# Approximate values from a learned model

Formula & Theory & Remark & Work of separation W_sep [J/m^2] \\
\hline
hexagonal Zr(10-10) grown on tetragonal AuI(001) & ML-r2SCAN+rVV10 & this method failed a lab check & 2.2 \\
Pnma SrSnO3(001) on F-43m GaN(100) & ML-r2SCAN+rVV10 & this method failed a lab check & 3.5 \\
tetragonal CuInTe2(110) grown on cubic Cu(110), coincidence cell 4 & ML-r2SCAN+rVV10 & this method failed a lab check & 1.7 \\
hexagonal Ti3Se4(10-10) grown on cubic CoSi2(111) & ML-r2SCAN+rVV10 & this method failed a lab check & 1.6 \\
cubic CdSe(110) grown on cubic La2O3(110) & ML-r2SCAN+rVV10 & this method failed a lab check & 0.7 \\
P-4m2 InGaAs2(112) [zincblende (110)] on R-3m Ba3V2O8(01-12) & ML-r2SCAN+rVV10 & this method failed a lab check & 0.8 \\
R-3c TeO3(10-11) on Fddd TiSi2(010) & ML-r2SCAN+rVV10 & this method failed a lab check & 4.9 \\
tetragonal TiSb2(110) grown on cubic FeSi(100) & ML-r2SCAN+rVV10 & this method failed a lab check & 2.7 \\